Neural-network predictions for real and hypothetical materials

Compound	Symmetry	Theory	Result
monoclinic Pb3NiDy5	P2_1/c	ML-r2SCAN meta-GGA	plasma frequency 1.60 eV
orthorhombic NiCu2RbK5As4	Cmcm	ML-r2SCAN meta-GGA	hole mass 2.97 m_e